Estimates from a network trained on simulations for real and hypothetical materials.

* RhSe₄ in No. 14: ML-r2SCAN+rVV10 formation energy per atom -0.23 eV/atom
* USb₂ in No. 129: ML-r2SCAN+rVV10 formation energy per atom -0.53 eV/atom